Note: every value here is a machine-learned estimate of the named method's result; none was calculated or measured. Some random noise has been added.

Based on ML-predicted r2SCAN, the relaxed separation work for Cu(001) bonded to V2C(111) (ζ-Fe2N structure) with 13.5 atoms of Zr per square nanometre in between (remark: not checked against measurements) is estimated at 3.00 J/m2.
The ML-predicted r2SCAN data give the relaxed separation work for Cu(111)/tugarinovite-type MoO2(010) with 2.5 atoms/nm² of C between film and substrate (remark: not checked against measurements) as 1.0 J/m2.
The predicted relaxed work of separation for Pt(001) on corundum-type In2O3(0001) with Cr at an areal density of 5.7 nm^-2 where the two meet (remark: not checked against measurements), using ML-predicted r2SCAN, is about 2.87 J/m².
When ruthenium diboride-type RuB2(110) coated with Ir(001), with H at an areal density of 10.2 nm^-2 at the boundary (remark: this method has passed no lab check, and failed one on pairs that react) is treated with ML-predicted r2SCAN+rVV10, the work of separation (relaxed, with the impurity staying on whichever surface gives the lower energy) is 3.26 J/m2.
If you need the relaxed work of separation (impurity left on the energetically preferred surface) for Ag(111) bonded to rutile-type IrO2(110) with Al at 8.6 atoms per nm² in between (remark: this method has passed no lab check, and failed one on pairs that react), ML-predicted r2SCAN+rVV10 gives 2.4 J/m2.
For the relaxed separation work for a layer of Al(001) on a substrate of rhenium diboride-type ReB2(10-10) with 6.2e14 atoms/cm² of C sandwiched between them (remark: this method has passed no lab check, and failed one on pairs that react), the ML-predicted r2SCAN+rVV10 value is 3.5 J/m².
Checked the ML-predicted r2SCAN+rVV10 relaxed work of separation (cost per unit area of detaching the film, with the impurity on the more favourable face) for a film of Li(110) on Mo2C(111) (ζ-Fe2N structure) with an amount of Ti equivalent to 1/4 ML at the interface (remark: this method has passed no lab check, and failed one on pairs that react) and got about 2.4 J/m².
According to ML-predicted r2SCAN+rVV10, the relaxed work of adhesion for Ag(111) on B-ended TiB2(0001) (aluminium diboride structure) with H at a dose of 1.1e15 cm^-2 where the two meet (remark: this method has passed no lab check, and failed one on pairs that react) equals 1.11 J/m².
For the work of separation of the Pb(001)/MnP-type NiSi(011) boundary decorated with 4.0 atoms of H per square nanometre (remark: not checked against measurements), ML-predicted r2SCAN yields 0.8 J/m2.
The ML-predicted r2SCAN relaxed work of adhesion for Au(001) on rock salt-type NaCl(001) with 11.6 O atoms per square nanometre trapped beneath the film (remark: not checked against measurements) is about 0.07 J/m².
Here the interfacial work of separation for Au(111) in contact with TaSi2(10-11) (C40 structure) across an interface containing Cr at a coverage of 1.00 ML (remark: this method has passed no lab check, and failed one on pairs that react) is given by ML-predicted r2SCAN+rVV10 as about 3.2 J/m2.
The short answer is that the ML-predicted r2SCAN+rVV10 film-substrate work of separation (including relaxation, with the impurity remaining on the surface where it is more stable) for the interface between Cr(110) and A-type sesquioxide-type La2O3(0001) containing 4.7 atoms/nm² of S (remark: this method failed a lab check: a work of adhesion's change between two substrates) is 0.74 J/m2.
For the Nb(110)-on-S-ended Ti2SC(0001) (211 MAX structure) interface carrying Si at a coverage of 1/3 ML (remark: this method has passed no lab check, and failed one on pairs that react), the ML-predicted r2SCAN+rVV10 work of separation (relaxed separated slabs minus the joined interface, per unit area, with the impurity on its preferred side) is about 1.2 J/m2.
